Estimates, from a fitted model

Columns: ML-estimated atomic volume Ω [Å³]; ML-estimated ΔH_f [eV per atom]; ML-estimated compression modulus [GPa]; ML-estimated indentation hardness [GPa]
Na2Zn2Se3O12 is 12.95, -1.3, 48.4, 3.36
B10PdI4N2O8 is 19.31, -1.6, 20.4, 4.75
Sc$_{0.34}$Fe$_{1.66}$GeO$_5$ is 11.08, -2.0, 172, 9.5
Rh$_7$Sn$_4$As$_6$ is 17.14, -0.48, 136, 5.7
Ga$_2$CaGe$_2$ is 21.5, -0.39, 61, 4.18
K$_2$HfBr$_{5.94}$Cl$_{0.06}$ is 32.8, -1.9, 13.9, 0.62
EuKF$_3$ is 18.97, -3.6, 43.9, 2.08
Sn$_{13}$Ni$_4$Sm$_3$ is 22.1, -0.46, 79, 2.95
In$_4$P$_3$ is 24.2, -0.27, 57, 3.66
Cd$_2$Br$_2$O$_7$ is 15.61, -0.47, 41.2, 2.15
FeInNd$_3$S$_7$ is 22.3, -1.7, 62, 3.59
Co$_5$Sr$_5$BrO$_{13}$ is 13.32, -2.1, 112, 6.9
Ce(CuTe)3 is 24.0, -0.69, 53, 2.39
K$_2$Ca$_2$Ba$_3$P$_6$O$_{21}$ is 14.92, -3.0, 55, 3.84
RbErAs4O12 is 14.91, -2.0, 53, 4.80
H$_4$C$_8$BrO$_2$F$_2$ is 11.82, -0.36, 10.9, 1.73
MnCa$_6$O$_8$ [Fm$\bar{3}$m] is 13.26, -3.0, 122, 7.3
Rb5V5FeCl6S13 is 26.1, -1.3, 16.6, 1.30
Nd$_2$Ti$_{0.7}$Sc$_{0.5}$O$_{5.3}$N$_{3.5}$ is 12.77, -2.3, 107, 5.3
Eu2MgGe2O7 is 14.74, -2.7, 90, 6.9
K2Zn5Sb4 is 26.5, -0.32, 32.6, 1.65
Li3ClO is 11.56, -2.1, 56, 1.89
NiY$_2$Te$_4$ [C2/m] is 27.9, -1.2, 46.8, 2.22
Er$_{1.9}$Y$_{0.1}$Mo$_2$C$_3$ is 14.37, -0.47, 167, 9.2
EuO9Ta3 is 12.29, -3.3, 176, 9.7
FeNa$_2$SrF$_7$ is 13.86, -3.2, 48.6, 2.13
BaCSeNCl is 24.1, -1.2, 24.4, 1.35
Dy$_5$Sb$_3$ is 27.2, -1.1, 69, 3.01
Cs$_2$Si$_2$Se$_7$ is 32.4, -0.8, 12.8, 0.96
Sm$_3$SiIO$_9$ is 13.65, -3.0, 123, 7.6
FeAlSiO5 is 10.42, -2.8, 157, 11.4
LuN$_5$O$_{14}$ is 13.51, -0.68, 18.5, 1.46